MgCdTe2 [#31], 300 K by ML-r2SCAN+rVV10 -> heat-capacity-weighted anharmonic linewidth (% of frequency) 1.51
Y4MgS7 [Cm], at 300 K by ML-r2SCAN+rVV10 -> heat-capacity-weighted anharmonic linewidth (% of frequency) 4.70